Surrogate-model predictions

Calculations on orthorhombic Mo2C(010) grown on trigonal Ti6O(10-10) with ML-predicted r2SCAN+rVV10 yield a work of separation of 6.33 J m⁻².